Estimates for ideal, clean interfaces

Q: What does ML-predicted r2SCAN+rVV10 give for Pm-3m ScPd3(100) on P21/c SrNb2O6(011) (remark: this method failed a lab check: work of separation)?
A: The interface separation energy is 1 J/m².